## Sc₄MgO₇ [#31]
ML-r2SCAN results
lateral contraction ratio ν: 0.31